Machine-learning estimates, not calculations

With ML-predicted r2SCAN+rVV10, we obtain for a film of Ti3B4(001) on YCu5(10-10) a separation work of 3.3 J m⁻².

Calculations on Fm-3m Pb(100) on Fm-3m Au(111) with ML-predicted r2SCAN+rVV10 yield a separation work of 1.6 J m⁻².

With ML-predicted r2SCAN+rVV10, we obtain for P-6m2 GaSe(0001) on Pm-3m RbCaF3(100) a separation work of 0.3 J m⁻².

With ML-predicted r2SCAN+rVV10, we obtain for a film of RbDyO2(10-14) on Ca2Si(011) a separation work of 1 J m⁻².

With ML-predicted r2SCAN+rVV10, we obtain for a film of HoTl(111) on RuTe2(111) (remark: this method failed a lab check: work of separation) a separation work of 2.6 J m⁻².

With ML-predicted r2SCAN+rVV10, we obtain for a film of Cu3Ge(100) on ThGe(100) a separation work of 2.1 J m⁻².

Calculations on Pm-3m TiRe(110) on P63/mmc Ti2InN(0001) with ML-predicted r2SCAN+rVV10 yield a separation work of 5.2 J m⁻².

With ML-predicted r2SCAN+rVV10, we obtain for a film of NbSi2(10-10) on BaS3(001) (remark: this method failed a lab check: work of separation) a separation work of 2.4 J m⁻².

With ML-predicted r2SCAN+rVV10, we obtain for a film of Zr(10-11) on TaB2(10-12) a separation work of 5.2 J m⁻².

With ML-predicted r2SCAN+rVV10, we obtain for a film of Nb5Te4(100) on Pb(110) a separation work of 0.5 J m⁻².

With ML-predicted r2SCAN+rVV10, we obtain for Fd-3m LiGa(111) on Fm-3m HfN(100) a separation work of 1.3 J m⁻².

Calculations on P63/mmc AuSn(10-10) on I4/mmm Ba2ZrO4(001) with ML-predicted r2SCAN+rVV10 (remark: this method failed a lab check: work of separation) yield a separation work of 1 J m⁻².

Calculations on a film of Al(111) on hexagonal Si3N4(10-10) with ML-predicted r2SCAN+rVV10 (remark: this method failed a lab check: work of separation) yield a separation work of 2.2 J m⁻².

With ML-predicted r2SCAN+rVV10, we obtain for a film of SrAg5(0001) on Ca3Ti2O7(110) (remark: this method failed a lab check: work of separation) a separation work of 1.1 J m⁻².

With ML-predicted r2SCAN+rVV10, we obtain for a film of NbIr(100) on In(101) a separation work of 3.4 J m⁻².

Calculations on Sc(0001) deposited on C49-type TiSi2(111) with ML-predicted r2SCAN+rVV10 (remark: this method has passed no lab check, and failed one on pairs that react) yield an ideal work of separation (W_sep) of 3.4 J m⁻².